# Surrogate-model predictions for materials that may not exist

[ML-r²SCAN] SrV2FeIr (P4/nmm): formation energy = -0.1 eV/atom